Surrogate-model predictions

Formula	System	Functional	Result
4H-SiC	In on the Si site paired with a Si vacancy with charge -1	surrogate HSE06	migration barrier 5.32 eV
m-HfO2	Te occupying one O site with Zr at a site normally held by Hf as its nearest neighbour	ML-predicted HSE06	stabilization energy of the pair in Te_O(+2) + Zr_Hf(0) → Te_O–Zr_Hf(+2) 0.19 eV